Estimates for ideal, clean interfaces

## Cmcm TaB(010) on F-43m LiZnN(110)
ML-r²SCAN+rVV10 results
remark: this method failed a lab check: work of separation
work of separation: 3.86 J/m²

## fluorite-type PrH2(111)/fcc Ag(111)
ML-r²SCAN+rVV10 results
work of separation: 1.45 J/m²